Estimates, from a fitted model

For each compound: ML-estimated atomic volume [Å³]; ML-estimated highest Raman-active frequency [THz]
NbH₅C₃NBr₅: 18.70 88
K2AuH2Cl5O: 22.4 49
Ba13Ga3C4N17: 19.21 46
Ru₅Ce₄Br₂: 22.0 7.7
Ce4MnS6O: 21.8 11
Tb₂C₂O₅: 12.47 47
Sr3Eu2Cl2O5: 18.48 15
SrYb2PdO5: 12.91 20
CSe₂N₂Na: 19.37 55
H₈MoCs₃O₃F₃: 15.19 68
CrBaKF₆: 15.43 17
PH₅AgNa₅ClO: 15.58 59
BaH₈I₂O₄: 15.16 93
Mn₂N₀.₈₂₂₆O₀.₀₉₁₄: 10.74 18
FeMnNa₂F₇: 13.10 17
HfB₁.₉₈Mn₀.₀₂: 9.87 25
Be₂B₃HO₇: 8.81 71
Fe₄B₂Pb₄Se₄O₂₅: 13.18 33
K4PbSe3: 34.9 5.2
Ga₄PrNaS₈: 22.0 13
C₁₆H₈I₇Se₁₂: 20.4 81
C3Se4: 21.9 40
K₃SeNO₃: 18.97 32
ZrPrRb₂P₃O₁₂: 15.68 35